Machine-learning estimates for known or invented materials.

ML-r2SCAN meta-GGA run on TaV2 deposited on Ge(110) finished: interface energy = 0.31 J/m²
ML-r2SCANh run on La8(Br3)Br4F11 (C2/m) finished: electronic permittivity = 4.54
ML-r2SCAN+rVV10 run on LiBa2AlS4 (P21/m) (remark: without LO-TO splitting) finished: highest zone-center phonon = 500 cm-1
ML-r2SCAN+U run on MnSiF6 (P21/c) finished: hole mass = 20.4 m_e
ML-HSE06 + spin-orbit coupling run on In0.4375Ga0.5625As0.375Sb0.625/InxAl1−xAs (x = 0.6875) heterojunction, pseudomorphic on InP(001) (remark: this method failed a lab check) finished: hole barrier from the first layer into the second = 0.81 eV
ML-r2SCAN meta-GGA run on Hf2CdLi (P63/mmc) finished: resistivity at 300 K = 46.0 μΩ cm
ML-r2SCAN+rVV10 run on a-C12H25N39Si24 (2.212 g/cc) (remark: a learned potential made the glass) finished: formation energy = -0.62 eV/atom
ML-r2SCAN meta-GGA run on La3Mn3CrCu6F32 (P-62m) finished: plasma frequency = 0.35 eV
ML-r2SCAN+rVV10 run on a-B2O3–WO3 (77 mol% B2O3, 23 mol% WO3) (remark: a learned potential made the glass) finished: Young's modulus = 33.0 GPa
ML-r2SCAN meta-GGA run on V5Si3 deposited on AlN(0001) finished: interface energy = 2.97 J/m²
ML-r2SCAN+rVV10 run on hexagonal MoS2(0001)/BaSnO3(110) interface, coincidence cell 2 (remark: this method failed a lab check) finished: work of separation = 0.34 J/m²
ML-r2SCAN meta-GGA run on CaMgIn2 (Pnma) finished: predicted band gap = 0.00 eV
ML-r2SCAN+rVV10 run on AcO(O2) (C2/m) finished: static dielectric constant = 15.1
ML-r2SCAN meta-GGA run on ordered Rb0.25Li0.75NH2 (I-4) finished: electronic permittivity = 2.56
ML-HSE06 + spin-orbit coupling run on MgSe1−xTex (x = 0.1875)/MgSe1−xTex (x = 0.5625) heterojunction, pseudomorphic on In0.375Al0.625As(001) (remark: this method failed a lab check) finished: electron barrier from the first layer into the second = 0.18 eV
ML-r2SCAN+U run on PbInVCl6 (P312) finished: electron effective mass = 4.7 m_e
ML-r2SCAN meta-GGA run on Sc2ZrB5 (Cmcm), (010) surface finished: work function = 3.43 eV
ML-r2SCAN meta-GGA run on ScAuSe (Pnma) finished: shear modulus = 23.2 GPa
ML-r2SCAN meta-GGA run on Y6CoCuAg2 (P-1) finished: plasma frequency = 1.95 eV
ML-r2SCAN meta-GGA run on NiMg3Ge4 (P21/m) finished: bulk modulus = 71 GPa
an ML model of a dielectric-dependent hybrid + spin-orbit coupling run on NaSbO3/SrTixGe1−xO3 (x = 0.25) heterojunction, pseudomorphic on SrTiO3(001) (remark: this method failed a lab check) finished: hole barrier from the first layer into the second = -1.00 eV
ML-r2SCAN meta-GGA run on BaErNaO3 (P21/m), (011) surface plane, from the bulk band edges (remark: 4f levels left out) finished: ionization potential = 3.32 eV
ML-r2SCAN meta-GGA run on Pd3RhGe4 (Pm) finished: shear modulus = 59 GPa
ML-r2SCAN meta-GGA run on CaFeAlO4 (Cmcm) finished: electron effective mass = 15.6 m_e